- La2S6ScY (No. 14): ML-r2SCAN shifted to the HSE06 gap refractive index along the c axis at 589 nm 2.67
- Fr2O5Sb (No. 42): ML-r2SCAN+rVV10 shifted to the HSE06 gap refractive index along the c axis at 589 nm 1.75
- Cl2F2K2Ni (No. 12): ML-r2SCAN+U shifted to the HSE06 gap refractive index along the c axis at 589 nm 1.62
- BeRb2SiTe4 (No. 62): ML-r2SCAN shifted to the HSE06 gap + SOC refractive index along the c axis at 589 nm 2.71
- SrAg2Sn2Cl8 (Pnn2): ML-r2SCAN+rVV10 shifted to the HSE06 gap refractive index along the c axis at 589 nm 2.08
- YAgS2 (Pnma): ML-r2SCAN shifted to the HSE06 gap refractive index along the c axis at 589 nm 2.70
- Hf14O32VZr (No. 166): ML-r2SCAN shifted to the HSE06 gap refractive index along the c axis at 589 nm 2.09
- CrS3Sc (No. 62): ML-r2SCAN+rVV10 shifted to the HSE06 gap refractive index along the c axis at 589 nm 3.50
- CuS2Sc (No. 62): ML-r2SCAN shifted to the HSE06 gap refractive index along the c axis at 589 nm 3.18
- TlAcSnBr6 (P-31c): ML-r2SCAN shifted to the HSE06 gap + SOC refractive index along the c axis at 589 nm 2.08
- As3Ca4 (No. 55): ML-r2SCAN+rVV10 shifted to the HSE06 gap refractive index along the c axis at 589 nm 3.37
- NbGeO4 (C2): ML-r2SCAN shifted to the HSE06 gap refractive index along the c axis at 589 nm 2.33
- Cl2Na2O18Rb2Te5 (No. 162): ML-r2SCAN shifted to the HSE06 gap refractive index along the c axis at 589 nm 1.83
- BaCaMgP2 (No. 36): ML-r2SCAN+rVV10 shifted to the HSE06 gap refractive index along the c axis at 589 nm 3.16
- dysprosium(III) sulfide (Dy2S3) (No. 62): ML-r2SCAN shifted to the HSE06 gap refractive index along the c axis at 589 nm 2.88
- K2SrBr2F2 (I4/mmm): ML-r2SCAN shifted to the HSE06 gap + SOC refractive index along the c axis at 589 nm 1.64